Surrogate-model predictions

| Crystal | Space group | Case | Theory | Result |
|---|---|---|---|---|
| diamond cubic Si | Fd$\bar{3}$m, #227 | Si$_\text{i}$-Si$_\text{i}$ associate | estimated DFT-HSE06 | binding energy (positive if they attract) (Si_i(0) + Si_i(0) → Si_i–Si_i(0)) 3.64 eV |
| HfO$_2$ | Pca2$_1$, #29 | C$_\text{O}$-Be$_\text{i}$ associate | ML-DFT-HSE06 | binding energy (positive if they attract) (C_O(+6) + Be_i(+2) → C_O–Be_i(+8)) -1.9 eV |